- AuLa₅Ni₄Sb₄Sn (space group I4̄): ML-DFT-r2SCAN estimated VBM–CBM gap 0.22 eV
- AlNiZr₂ (space group P1̄), (001) slab: ML-DFT-r2SCAN surface formation energy 1.76 J m⁻²